Calculated results with some random noise added

GaSb, P interstitial with charge -1, zinc-blende | approximate HSE06 (remark: The final single points moved r2SCAN's barrier by +0.25 eV, so it depends on the k-points, or on which electronic state a run finds) | hopping barrier for long-range diffusion (in all three dimensions) 0.58 eV
monoclinic Ga2O3, single N atom replacing O as a nearest neighbour of the C_O substitutional defect | approximate HSE06 | complex binding energy with E_F at the conduction band's bottom 1.08 eV
CuAu-I ordered InGaAs2 (P-4m2), Be on Ga's site next to Zn on Ga's site, an ordered alloy | approximate HSE06 | neutral complex dissociation energy -0.11 eV
zinc-blende AlAs (F-43m), As vacancy beside a vacancy on the Al site | approximate HSE06 (remark: v_Al can rearrange into a lower defect) | reaction energy gain for v_Al(0) + v_As(+1) → v_Al–v_As(+1) 1.9 eV
α-quartz SiO2, complex of the Mg_Si substitutional defect and substitutional S on the O site at nearest-neighbour separation | approximate HSE06 (remark: Mg_Si–S_O(+3) has rearranged away from the named sites; Mg_Si–S_O(+3) may not be converged; the host may rearrange around Mg_Si–S_O(+3)) | transition level above valence band (+3/+2) 0.46 eV
wurtzite GaN, Si on the Ga sublattice adjacent to the F interstitial | approximate HSE06 (remark: Si_Ga–F_i(+2) can rearrange into a lower defect; F_i can rearrange into a lower defect) | fixed-charge binding energy for Si_Ga(+1) + F_i(+1) → Si_Ga–F_i(+2) -0.44 eV
h-BN (P63/mmc), C_N-H_i complex | approximate HSE06 (remark: C_N–H_i(-2) is lower with its parts further apart) | complex binding energy, C_N(-1) + H_i(-1) → C_N–H_i(-2) -0.86 eV
HfZrO4 (Pc), Al_Hf substitution next to a Mg atom occupying a Hf site, an ordered alloy | approximate HSE06 | charge-conserving binding energy for Al_Hf(-1) + Mg_Hf(-2) → Al_Hf–Mg_Hf(-3) -0.13 eV
diamond cubic Si (Fd-3m), Al substituting for Si directly beside substitutional Ga on the Si site | approximate HSE06 | charge transition level (0/-1) below the conduction band minimum 0.15 eV
In2O3 (Ia-3), F_O–V_O complex with charge +1, bixbyite | approximate r2SCAN (remark: r2SCAN's barrier changed by -0.48 eV from the smaller supercell to the larger, so it may not be converged in the cell's size; The final single points moved r2SCAN's barrier by +0.17 eV, so it depends on the k-points, or on which electronic state a run finds; At the lowest form or the saddle a carrier is only weakly bound, and spreads over much of the supercell) | migration barrier (in all three dimensions) 1.28 eV
bulk 2H-WSe2, nearest-neighbour configuration of the H interstitial and Mo on the W sublattice | approximate HSE06 | fixed-charge binding energy (q = 0) 0.28 eV
rock-salt MgO, interstitial S atom in the 0 charge state | approximate r2SCAN | diffusion barrier (in all three dimensions) 0.72 eV
2H-MoS2, complex of a vacant S site and a H_i interstitial | approximate HSE06 | binding energy (positive if they attract) (v_S(-1) + H_i(0) → v_S–H_i(-1)) 2.2 eV
hexagonal La2O3 (P-3m1), 1NN complex of the Sr-on-La substitution with a vacancy left by a missing La atom | approximate HSE06 (remark: the host may rearrange around Sr_La–v_La(0); the host may rearrange around Sr_La–v_La(-2)) | energy of the 0/-2 transition above the valence band top 1.66 eV
4H-SiC (P63mc), F_C-Sc_Si pair | approximate HSE06 | distance of the +1/0 level below the conduction band 1.81 eV
YF3 (Pnma), Ag in interstitial configuration carrying total charge +1, orthorhombic | approximate r2SCAN | hopping barrier for long-range diffusion (along [0 1 0]) 0.68 eV
monoclinic ZrO2, nearest-neighbour configuration of the Ca-on-Zr substitution and the O vacancy | approximate HSE06 (remark: the host may rearrange around Ca_Zr(0)) | binding energy (positive if they attract) (between neutral defects) 7.02 eV
monoclinic HfO2 (P21/c), W on Hf's site next to a vacancy of O | approximate HSE06 | position of the +2/+1 level above the VBM 3.41 eV
α-Al2O3, one Ca atom in place of a host Al atom in the first coordination shell of the Ca-on-Al substitution | approximate HSE06 | -1/-2 thermodynamic level (from VBM) 1.75 eV
AlN (P63mc), Hf migration by the interstitial mechanism, wurtzite, charge +4 | approximate r2SCAN (remark: In r2SCAN a form with the displaced host atom further from the guest, or the host further rearranged, lies up to 0.6 eV below the lowest compact form) | activation energy for migration (within the (0 0 1) plane) 1.83 eV
Si2N2O (Cmc21), diffusing C interstitials, q = -2, orthorhombic | approximate r2SCAN | migration energy (along [0 0 1]) 1.91 eV
anatase (TiO2), F_O-Mg_Ti pair | approximate HSE06 | binding energy, neutral complex from neutral partners 2.68 eV
hafnon, HfSiO4, La_Hf-H_i pair | approximate HSE06 | binding energy (positive if they attract) (La_Hf(-1) + H_i(-1) → La_Hf–H_i(-2)) -0.15 eV
rutile SnO2, nitrogen substituting for oxygen | approximate HSE06 | 0/-1 thermodynamic level (from VBM) 2.24 eV